# Machine-learning estimates for possibly hypothetical materials

When Zr3IrAl3 (space group Cmcm) is calculated with ML-DFT-r2SCAN, the modulus of rigidity (G) is 70 GPa.
We ran ML-DFT-r2SCAN on SrGa2P2 (space group P2/m, monoclinic) and found that its modulus of rigidity (G) is 45.6 GPa.
When RuNb2B4 (space group Immm, orthorhombic) is calculated with ML-DFT-PBEsol, the modulus of rigidity (G) is 200 GPa.
When Ta3Mn3Nb36Si26 (space group P63/mcm, hexagonal) is calculated with ML-DFT-r2SCAN, the modulus of rigidity (G) is 115 GPa.
When Sr3InV2O9 (space group C2, monoclinic) is calculated with ML-r²SCAN+U, the modulus of rigidity (G) is 82 GPa.
We ran ML-DFT-PBEsol on Ni3Pd13Se2 (space group C2/m, monoclinic) and found that its modulus of rigidity (G) is 43.9 GPa.
When Hf3GeB4 (space group P-6m2, hexagonal) is calculated with ML-DFT-PBEsol, the modulus of rigidity (G) is 165 GPa.
When Zn6TeSe4S (space group P2/m, monoclinic) is calculated with ML-r²SCAN+rVV10, the modulus of rigidity (G) is 26.3 GPa.